Surrogate-model predictions

We ran surrogate HSE06 on Ag on Si's site next to interstitial C in silicon and found that its binding energy (positive if they attract) (between neutral defects) is 1.44 eV.
When the C_N substitutional defect adjacent to one W atom in place of a host Ga atom in wurtzite GaN is calculated with estimated HSE06, the charge-conserving binding energy for C_N(-1) + W_Ga(+1) → C_N–W_Ga(0) is 1.04 eV.